ML estimates for materials that may not exist (not first-principles results)

ML-r2SCAN+rVV10 with HSE06 band edges run on cubic MgAg (110) on top of orthorhombic Ba2ZnBi2 (010) (remark: this method failed a lab check) finished: φBn = 0.1 eV
ML-r2SCAN+rVV10 with HSE06 band edges run on P-3m1 PtSe2(0001) on Pm-3m BaSnO3(110) (remark: this method failed a lab check) finished: φBn = 0.0 eV
ML-r2SCAN+rVV10 with HSE06 band edges run on orthorhombic Y3Ge5 (001) on top of trigonal Ge3N4 (10-10) (remark: this method failed a lab check) finished: φBn = 1.7 eV
ML-r2SCAN+rVV10 with HSE06 band edges run on cubic ScAl3 (111) on top of trigonal CaMg2Sb2 (10-11) (remark: this method failed a lab check) finished: φBn = 0.7 eV
ML-r2SCAN+rVV10 with HSE06 band edges run on cubic TiW (100) [bcc (100)] on top of cubic MgSc2S4 (110) (remark: this method failed a lab check) finished: φBn = 0.2 eV
ML-r2SCAN+rVV10 with HSE06 band edges run on trigonal HfTe2 (0001) on top of cubic NaI (100) (remark: this method failed a lab check) finished: φBn = 3.2 eV
ML-r2SCAN+rVV10 with HSE06 band edges run on tetragonal MoO2 (100) on top of SiO2 (100) (I-42d) (remark: this method failed a lab check) finished: φBn = 3.7 eV
ML-r2SCAN+rVV10 with HSE06 band edges run on tetragonal YSi2 (001) on top of tetragonal BaTe2 (100) (remark: this method failed a lab check) finished: φBn = 1.0 eV
ML-r2SCAN+rVV10 with HSE06 band edges run on rhombohedral Bi (0001) on top of trigonal La2O3 (0001) (remark: this method failed a lab check) finished: φBn = 2.8 eV
ML-r2SCAN+rVV10 with HSE06 band edges run on hexagonal WN (0001) on top of tetragonal AgLaOS (001) (remark: this method failed a lab check) finished: φBn = 1.3 eV
ML-r2SCAN+rVV10 with HSE06 band edges run on P6/mmm LaCu2(10-10) on Fdd2 Sr3P4(110) (remark: this method failed a lab check) finished: φBn = 0.4 eV
ML-r2SCAN+rVV10 with HSE06 band edges run on cubic MgCu2 (111) on top of tetragonal HfO2 (001) (remark: this method failed a lab check) finished: φBn = 1.4 eV